Machine-learning estimates, not calculations

According to ML-DFT-HSE06, a pair made of strontium incorporated on the yttrium sublattice and a beryllium interstitial (Sr_Y–Be_i) in bixbyite yttrium(III) oxide has an association energy for EF at the CBM (energy cost of separating the pair) of 0.02 eV.
At the ML-DFT-HSE06 level, a pair made of niobium incorporated on the molybdenum sublattice and scandium incorporated on the molybdenum sublattice (Nb_Mo–Sc_Mo) in 2H-molybdenum(IV) sulfide [P63/mmc] shows an association energy for neutral pair from neutral constituents (energy cost of separating the pair) of -0.14 eV.
According to surrogate DFT-HSE06, a pair made of carbon incorporated on the arsenic sublattice and titanium incorporated on the aluminum sublattice (C_As–Ti_Al) in B3 aluminium arsenide has an association energy for (C_As–Ti_Al)′ from C_As′ + Ti_Al× (energy cost of separating the pair) of 0.1 eV.
At the surrogate DFT-HSE06 level, a pair made of barium incorporated on the gallium sublattice and yttrium incorporated on the gallium sublattice (Ba_Ga–Y_Ga) in alpha-gallium(III) nitride shows an association energy for neutral pair from neutral constituents (energy cost of separating the pair) of 0.12 eV.